ML estimates for real and hypothetical materials.

Calculations on the (110) surface of Cs2TiMo3O12 (C2) (from the bulk band edges) with ML-HSE06 hybrid DFT yield an ionisation energy of 8.36 eV.